Estimates, from a fitted model

# ML-estimated volume per atom [Å³]; ML-estimated hardness [GPa]
Cs₄CoTbO₅ = 23.1 3.0
orthorhombic TaSeAgO₅ (Pbcn) = 14.11 3.7
Ca6Si2As7 = 24.6 4.2
Ni₆Ge₆O₂₄H₁₂ = 9.21 4.8
H₄Ge₃I₂O₂ = 20.6 1.4
TlTeO₃F = 16.74 1.9
CoSiAsH₃O₄ = 10.87 4.2
orthorhombic Rb₃Sn₁₁ (Pbcn) = 34.1 1.1